Formula & Theory & Remark & Hole barrier [eV] \\
\hline
film of TiRe (100) on selenium (10-10) & ML-r²SCAN+rVV10 with HSE06 band edges & this method failed a lab check & 0.47 \\
film of scandium arsenide (100) on barium tungstate (001) & ML-r²SCAN+rVV10 with HSE06 band edges & this method failed a lab check & 4.76 \\
film of silver (111) on YCuO$_2$ (11-22) & ML-r²SCAN+rVV10 with HSE06 band edges & this method failed a lab check & 1.76 \\
film of ScPt (110) on zinc ferrite (100) & ML-r²SCAN+rVV10 with HSE06 band edges & this method failed a lab check & 2.01 \\
P63/mcm Ti5Si3(0001) on R-3 MgPSe3(0001) & ML-r²SCAN+rVV10 with HSE06 band edges & this method failed a lab check & 1.64 \\
film of PrCd (110) on zinc germanium arsenide (110) & ML-r²SCAN+rVV10 with HSE06 band edges & this method failed a lab check; 4f levels left out & 0.59 \\
film of palladium silicide (10-10) on strontium yttrium oxide (100) & ML-r²SCAN+rVV10 with HSE06 band edges & this method failed a lab check & 2.70 \\
film of dititanium oxide (0001) on indium monoselenide (0001) [P-6m2] & ML-r²SCAN+rVV10 with HSE06 band edges & this method failed a lab check & 0.47 \\
film of zirconium monotelluride (10-10) on strontium oxide (100) & ML-r²SCAN+rVV10 with HSE06 band edges & this method failed a lab check & 0.95 \\
film of YMg (110) on selenium (10-10) & ML-r²SCAN+rVV10 with HSE06 band edges & this method failed a lab check & 0.57 \\
I4/mmm TiAl3(001) on R3c LiTaO3(11-20) & ML-r²SCAN+rVV10 with HSE06 band edges & this method failed a lab check & 4.53 \\
film of ScPt (110) on lanthanum disilicate (001) & ML-r²SCAN+rVV10 with HSE06 band edges & this method failed a lab check & 4.60 \\
film of zirconium ditelluride (0001) on monoclinic zirconia (110) & ML-r²SCAN+rVV10 with HSE06 band edges & this method failed a lab check & 1.77 \\
film of lanthanum monosulfide (100) on cubic zinc sulfide (100), lattice match 2 & ML-r²SCAN+rVV10 with HSE06 band edges & this method failed a lab check & 2.66 \\
film of titanium disilicide (010) [Cmcm] on rubidium hexachloroplatinate (100) & ML-r²SCAN+rVV10 with HSE06 band edges & this method failed a lab check & 2.30 \\
film of monoclinic molybdenum dioxide (010) on bismuth stannate (110) & ML-r²SCAN+rVV10 with HSE06 band edges & this method failed a lab check & 2.48 \\
film of palladium diarsenide (100) on silver sulfate (001) & ML-r²SCAN+rVV10 with HSE06 band edges & this method failed a lab check & 1.73 \\
film of indium (001) on calcium sulfide (100) & ML-r²SCAN+rVV10 with HSE06 band edges & this method failed a lab check & 2.25 \\
film of platinum (111) on cadmium tin phosphide (100) & ML-r²SCAN+rVV10 with HSE06 band edges & this method failed a lab check & 0.74 \\
film of Sb$_2$Te (0001) on strontium oxide (100) & ML-r²SCAN+rVV10 with HSE06 band edges & this method failed a lab check & 1.13 \\
P4/mmm MnGa(110) on C2/c ZnSiO3(100) & ML-r²SCAN+rVV10 with HSE06 band edges & this method failed a lab check & 3.62 \\
film of zirconium ditelluride (0001) on silver thioarsenate (110) & ML-r²SCAN+rVV10 with HSE06 band edges & this method failed a lab check & 0.67 \\
film of PtSn (10-10) on sodium yttrium sulfide (0001) & ML-r²SCAN+rVV10 with HSE06 band edges & this method failed a lab check & 1.56 \\
Fm-3m Co2FeAl(110) on P63/mmc AgAlO2(10-10) & ML-r²SCAN+rVV10 with HSE06 band edges & this method failed a lab check & 1.97 \\
film of Pd$_5$B$_2$ (11-1) on aluminum antimonide (111)B & ML-r²SCAN+rVV10 with HSE06 band edges & this method failed a lab check & 0.44 \\
film of ruthenium aluminide (100) on CuRhO$_2$ (10-14) & ML-r²SCAN+rVV10 with HSE06 band edges & this method failed a lab check & 1.17 \\
film of ScPt$_3$ (111) on scandium vanadate (100) & ML-r²SCAN+rVV10 with HSE06 band edges & this method failed a lab check & 3.69 \\
Pm-3m SrHg(100) on R-3m CaCN2(01-12) & ML-r²SCAN+rVV10 with HSE06 band edges & this method failed a lab check & 3.09 \\
film of thorium monotelluride (110) on sodium bromide (100) & ML-r²SCAN+rVV10 with HSE06 band edges & this method failed a lab check & 4.80 \\
film of tetragonal yttrium disilicide (103) on tantalum(V) nitride (001) & ML-r²SCAN+rVV10 with HSE06 band edges & this method failed a lab check & 1.94 \\
film of lanthanum monosulfide (100) on niobium pentoxide (001) & ML-r²SCAN+rVV10 with HSE06 band edges & this method failed a lab check & 3.79 \\
film of HoHg (110) on thallium bismuth sulfide (0001) & ML-r²SCAN+rVV10 with HSE06 band edges & this method failed a lab check; 4f levels left out & 0.90 \\